Estimates for ideal, clean interfaces

{"compound": "cubic Nb3Sn(110) grown on hexagonal LiO(11-20)", "method": "ML-r²SCAN+rVV10", "remark": "this method failed a lab check: work of separation", "work of interfacial separation [J m-2]": 6.82}
{"compound": "antiperovskite Ti3AlC(110) grown on tetragonal Sn(110)", "method": "ML-r²SCAN+rVV10", "work of interfacial separation [J m-2]": 3.68}
{"compound": "Pm-3m LuMg(100) on Pm-3m CoAl(100)", "method": "ML-r²SCAN+rVV10", "work of interfacial separation [J m-2]": 4.41}
{"compound": "trigonal IrGe4(10-10) grown on hexagonal NbN(10-11)", "method": "ML-r²SCAN+rVV10", "work of interfacial separation [J m-2]": 3.29}
{"compound": "orthorhombic Ag2BaSnS4(100) grown on cubic Na2Se(111)", "method": "ML-r²SCAN+rVV10", "work of interfacial separation [J m-2]": 0.25}
{"compound": "cubic CdSe(111)A grown on SiO2(101) (I-42d)", "method": "ML-r²SCAN+rVV10", "work of interfacial separation [J m-2]": 1.33}
{"compound": "cubic LaPt2(111) grown on cubic ZnSe(110)", "method": "ML-r²SCAN+rVV10", "remark": "this method failed a lab check: work of separation", "work of interfacial separation [J m-2]": 1.5}
{"compound": "cubic LaRu2(100) grown on cubic Si(100)", "method": "ML-r²SCAN+rVV10", "remark": "this method failed a lab check: work of separation", "work of interfacial separation [J m-2]": 3.48}
{"compound": "cubic TiN(100) grown on antifluorite Rh2P(100)", "method": "ML-r²SCAN+rVV10", "work of interfacial separation [J m-2]": 3.16}
{"compound": "B2 LiTl(110) grown on monoclinic TaAs2(20-1)", "method": "ML-r²SCAN+rVV10", "work of interfacial separation [J m-2]": 1.51}
{"compound": "monoclinic LaNbO4(010) grown on cubic GaN(110)", "method": "ML-r²SCAN+rVV10", "work of interfacial separation [J m-2]": 1.33}
{"compound": "orthorhombic Ru2Si(001) grown on monoclinic CaGa4O7(110)", "method": "ML-r²SCAN+rVV10", "remark": "this method failed a lab check: work of separation", "work of interfacial separation [J m-2]": 1.95}
{"compound": "CuZn(110)/TiSi2(010) (C54 structure) interface", "method": "ML-r²SCAN+rVV10", "remark": "this method has passed no lab check, and failed one on pairs that react", "work of separation (WoS) [J m-2]": 2.63}
{"compound": "FeB-type ZrGe(001) grown on CsCl-type VTc(110)", "method": "ML-r²SCAN+rVV10", "work of interfacial separation [J m-2]": 3.51}
{"compound": "cubic YSe(100) grown on rhombohedral B13C2(0001)", "method": "ML-r²SCAN+rVV10", "work of interfacial separation [J m-2]": 2.22}
{"compound": "P-421m BaS3(100) on R-3m KYS2(0001)", "method": "ML-r²SCAN+rVV10", "work of interfacial separation [J m-2]": 0.46}